Estimates for ideal, clean interfaces

At the estimated r2SCAN+rVV10 level, the Ir(001)–B-ended AlB<sub>2</sub>(0001) interface (remark: this method has passed no lab check, and failed one on pairs that react) shows an ideal work of separation (W<sub>sep</sub>) of 4.55 J m-2.
At the estimated r2SCAN+rVV10 level, Cu(001) on HfSi2(101) (C49 structure) (remark: this method has passed no lab check, and failed one on pairs that react) shows an ideal work of separation (W<sub>sep</sub>) of 2.96 J m-2.
According to estimated r2SCAN+rVV10, the Al(111)–Bi<sub>2</sub>O<sub>3</sub>(−101) interface (remark: this method failed a lab check: a work of adhesion's change between two substrates) has an ideal work of separation (W<sub>sep</sub>) of 1.15 J m-2.
At the estimated r2SCAN+rVV10 level, NiSi<sub>2</sub>(111)/Ag<sub>3</sub>PS<sub>4</sub>(010) (remark: this method failed a lab check: work of separation) shows a separation work of 1.17 J m-2.
According to estimated r2SCAN+rVV10, the Cu<sub>3</sub>Au(111)–TiO2-ended SrTiO<sub>3</sub>(001) interface (remark: this method failed a lab check: a work of adhesion's change between two substrates) has an ideal work of separation (W<sub>sep</sub>) of 1.11 J m-2.
At the estimated r2SCAN+rVV10 level, I41md NbP(103) on Cmcm SrSn(010) shows a separation work of 1.21 J m-2.
At the estimated r2SCAN+rVV10 level, the Pd(111)–TeO<sub>2</sub>(101) interface (remark: this method failed a lab check: a work of adhesion's change between two substrates) shows an ideal work of separation (W<sub>sep</sub>) of 1.11 J m-2.
At the estimated r2SCAN+rVV10 level, hexagonal NbN(10-10)/VH<sub>2</sub>(110) shows a separation work of 3.49 J m-2.
According to estimated r2SCAN+rVV10, Mo<sub>2</sub>C(111)/tetragonal MoO<sub>2</sub>(001) has a separation work of 2.87 J m-2.
According to estimated r2SCAN+rVV10, Hf<sub>2</sub>S(10-10)/Pt<sub>2</sub>Si(112) has a separation work of 2.82 J m-2.
At the estimated r2SCAN+rVV10 level, Co<sub>2</sub>MnSn(111)/tetragonal MoO<sub>2</sub>(100) shows a separation work of 2.3 J m-2.
According to estimated r2SCAN+rVV10, Cr<sub>2</sub>AlC(10-10)/GaAs(110) (remark: this method failed a lab check: work of separation) has a separation work of 1.14 J m-2.
According to estimated r2SCAN+rVV10, Cu<sub>3</sub>Al(001)/Zr<sub>3</sub>O(0001) has a separation work of 3.68 J m-2.
At the estimated r2SCAN+rVV10 level, P63/mmc Tm(10-10) on Pnma SrZnO2(001) (remark: this method failed a lab check: work of separation) shows a separation work of 3.31 J m-2.
At the estimated r2SCAN+rVV10 level, Y<sub>4</sub>C<sub>5</sub>(110)/CuAu(101) shows a separation work of 2.12 J m-2.
According to estimated r2SCAN+rVV10, Ti<sub>4</sub>O<sub>5</sub>(001)/LaSF(001) (remark: this method failed a lab check: work of separation) has a separation work of 1.02 J m-2.
According to estimated r2SCAN+rVV10, Ta(110)/AlInP<sub>2</sub>(100) [zincblende (110)] (remark: this method failed a lab check: work of separation) has a separation work of 2.8 J m-2.
At the estimated r2SCAN+rVV10 level, V<sub>3</sub>Sb(110)/ZrRh<sub>3</sub>(111) shows a separation work of 5.02 J m-2.
At the estimated r2SCAN+rVV10 level, Al(111)/A15 W(110) shows a separation work of 4.33 J m-2.
At the estimated r2SCAN+rVV10 level, the Mo(110)–LaGaO<sub>3</sub>(010) interface (remark: this method failed a lab check: a work of adhesion's change between two substrates) shows an ideal work of separation (W<sub>sep</sub>) of 2.88 J m-2.
According to estimated r2SCAN+rVV10, P63/mmc Na3Sb(0001) on P63/mmc BN(0001) has a separation work of 0.28 J m-2.
According to estimated r2SCAN+rVV10, Pt<sub>2</sub>Si(112)/Al(110) has a separation work of 3.07 J m-2.
At the estimated r2SCAN+rVV10 level, Fm-3m Cu(100) on P4/mmm TiAl(101) shows a separation work of 3.69 J m-2.
According to estimated r2SCAN+rVV10, Ge(100)/Sr<sub>3</sub>Ti<sub>2</sub>O<sub>7</sub>(001) has a separation work of 1.41 J m-2.